Values estimated by a neural network for known or invented materials (not first-principles results):

[ML-r²SCAN+rVV10 shifted to the HSE06 gap] TiO(Se2O5)(SeO3) (#9): ideal PCE at 0.5 μm absorber thickness (direct transitions only) = 0.5 %
[ML-r²SCAN+U shifted to the HSE06 gap] Sr3NiOs2O9 (#164): ideal PCE at 0.5 μm absorber thickness (direct transitions only) = 9.4 %
[ML-r²SCAN+U shifted to the HSE06 gap] Ra3MnTa2O9 (#164): ideal PCE at 0.5 μm absorber thickness (direct transitions only) = 0.1 %
[ML-r²SCAN+rVV10 shifted to the HSE06 gap] Cs6GeAs10 (#8): ideal PCE at 0.5 μm absorber thickness (direct transitions only) = 24.1 %
[ML-r²SCAN shifted to the HSE06 gap] FrKPa2Al4O12 (P-1): ideal PCE at 0.5 μm absorber thickness (direct transitions only) = 0.1 %
[ML-r²SCAN+rVV10 shifted to the HSE06 gap] Cs8Na4InSn3Bi8 (P-1): ideal PCE at 0.5 μm absorber thickness (direct transitions only) = 18.9 %
[ML-r²SCAN shifted to the HSE06 gap] Na6(SeO5)(SeO4) (#92): ideal PCE at 0.5 μm absorber thickness (direct transitions only) = 0.0 %
[ML-r²SCAN shifted to the HSE06 gap] Sr4Al3Tl2GaOsO15 (#2): ideal PCE at 0.5 μm absorber thickness (direct transitions only) = 19.2 %
[ML-r²SCAN shifted to the HSE06 gap] CaSr4U3O14 (Cmce): ideal PCE at 0.5 μm absorber thickness (direct transitions only) = 0.0 %
[ML-r²SCAN+U shifted to the HSE06 gap] Sc2AlCrS6 (#146): ideal PCE at 0.5 μm absorber thickness (direct transitions only) = 14.1 %
[ML-r²SCAN shifted to the HSE06 gap] Nd2CdPdO6 (#148): ideal PCE at 0.5 μm absorber thickness (direct transitions only) = 2.8 %
[ML-r²SCAN shifted to the HSE06 gap] SrAlH5 (#15): ideal PCE at 0.5 μm absorber thickness (direct transitions only) = 0.0 %
[ML-r²SCAN shifted to the HSE06 gap] BaSiN2 (Pna21): ideal PCE at 0.5 μm absorber thickness (direct transitions only) = 0.1 %
[ML-r²SCAN shifted to the HSE06 gap] FeScN2 (#12): ideal PCE at 0.5 μm absorber thickness (direct transitions only) = 20.6 %
[ML-r²SCAN+U shifted to the HSE06 gap] Sr2VMoO6 (#139): ideal PCE at 0.5 μm absorber thickness (direct transitions only) = 15.6 %
[ML-r²SCAN shifted to the HSE06 gap] Tl3CaCd2F9 (#71): ideal PCE at 0.5 μm absorber thickness (direct transitions only) = 0.0 %
[ML-r²SCAN shifted to the HSE06 gap] Ba4MgF10 (#87): ideal PCE at 0.5 μm absorber thickness (direct transitions only) = 0.0 %
[ML-r²SCAN+rVV10 shifted to the HSE06 gap] Fr3As2Br9 (#164): ideal PCE at 0.5 μm absorber thickness (direct transitions only) = 8.9 %
[ML-r²SCAN+rVV10 shifted to the HSE06 gap] Ba4Sr12LaAsS16 (#87): ideal PCE at 0.5 μm absorber thickness (direct transitions only) = 12.1 %
[ML-r²SCAN+U shifted to the HSE06 gap] AgRu2V3O12 (I4/mcm): ideal PCE at 0.5 μm absorber thickness (direct transitions only) = 24.5 %
[ML-r²SCAN shifted to the HSE06 gap] Sr(BH4)2 (#60): ideal PCE at 0.5 μm absorber thickness (direct transitions only) = 0.0 %
[ML-r²SCAN shifted to the HSE06 gap] Sc2MgPdO6 (P21/c): ideal PCE at 0.5 μm absorber thickness (direct transitions only) = 1.1 %
[ML-r²SCAN shifted to the HSE06 gap] K2AmV4O12 (#82): ideal PCE at 0.5 μm absorber thickness (direct transitions only) = 26.2 %
[ML-r²SCAN+U shifted to the HSE06 gap] La2UScO6 (#14): ideal PCE at 0.5 μm absorber thickness (direct transitions only) = 17.6 %
[ML-r²SCAN+U shifted to the HSE06 gap] ClBiCo2F8 (#65): ideal PCE at 0.5 μm absorber thickness (direct transitions only) = 6.9 %
[ML-r²SCAN+rVV10 shifted to the HSE06 gap] Li6AtBr5 (#12): ideal PCE at 0.5 μm absorber thickness (direct transitions only) = 0.0 %
[ML-r²SCAN shifted to the HSE06 gap] La3(AsSe4)2 (#1): ideal PCE at 0.5 μm absorber thickness (direct transitions only) = 19.4 %
[ML-r²SCAN shifted to the HSE06 gap] Zn3InAlN4 (P21/c): ideal PCE at 0.5 μm absorber thickness (direct transitions only) = 24.4 %
[ML-r²SCAN+rVV10 shifted to the HSE06 gap] KTl2VSe4 (I-42m): ideal PCE at 0.5 μm absorber thickness (direct transitions only) = 15.5 %
[ML-r²SCAN+rVV10 shifted to the HSE06 gap] C15H8ClPO2 (#2): ideal PCE at 0.5 μm absorber thickness (direct transitions only) = 0.3 %
[ML-r²SCAN+rVV10 shifted to the HSE06 gap] Cs2SrPaTe4 (#10): ideal PCE at 0.5 μm absorber thickness (direct transitions only) = 8.4 %
[ML-r²SCAN+rVV10 shifted to the HSE06 gap] Pr(NO3)3·6H2O (#2): ideal PCE at 0.5 μm absorber thickness (direct transitions only) = 0.0 %